Estimated by a model fitted to DFT

1. monoclinic HfO2, C on O's site next to interstitial Cr: ML-predicted HSE06 binding energy (positive if they attract) (between neutral defects) 3.36 eV
2. rock-salt MgO, one C atom in place of a host O atom next to the Na-on-Mg substitution: ML-estimated HSE06 complex binding energy with E_F at the valence band's top 2.83 eV
3. sapphire (Al2O3), Sr at an Al site beside Ge at an Al site: ML-HSE06 stabilization energy of the pair in Ge_Al(+1) + Sr_Al(+1) → Ge_Al–Sr_Al(+2) 0.13 eV
4. bixbyite In2O3 (space group Ia-3), complex of Na on the In site and interstitial O: ML-estimated HSE06 binding energy (positive if they attract) (Na_In(0) + O_i(+1) → Na_In–O_i(+1)) 2.12 eV
5. anatase TiO2, interstitial C atom as a nearest neighbour of Cl at an interstitial site: surrogate HSE06 binding energy (positive if they attract) (between neutral defects) 0.85 eV
6. monoclinic ZrO2 (space group P21/c), Cl_O substitutional defect with the W_Zr substitutional defect as its nearest neighbour: ML-estimated HSE06 pair binding energy (Cl_O(0) + W_Zr(-1) → Cl_O–W_Zr(-1)) 0.91 eV
7. CuAu-I ordered InGaAs2 (space group P-4m2), Cl_As-V_As complex, an ordered alloy: surrogate HSE06 association energy for Cl_As(0) + v_As(+1) → Cl_As–v_As(+1) 0.32 eV
8. silicon, interstitial K beside Ru in place of one Si atom: surrogate HSE06 defect-pair binding energy for Ru_Si(-1) + K_i(+1) → Ru_Si–K_i(0) 0.74 eV
9. rutile SnO2 (space group P42/mnm), first-neighbour pair formed by the K_i defect and Nb occupying one Sn site: estimated HSE06 binding energy evaluated at the conduction band's bottom -0.23 eV
10. crystalline InGaZnO4, with Ga and Zn ordered in rows, Si_Zn-F_i pair: ML-estimated HSE06 binding energy associated with Si_Zn(+2) + F_i(0) → Si_Zn–F_i(+2) 0.08 eV
11. cubic InP (space group F-43m), Fe on In's site next to Se on P's site: ML-estimated HSE06 binding energy of the neutral pair 1.22 eV
12. bulk 2H-WS2, substitutional Ba on the W sublattice next to interstitial Cu: ML-predicted HSE06 binding energy of the complex formed via Ba_W(-1) + Cu_i(+1) → Ba_W–Cu_i(0) 0.89 eV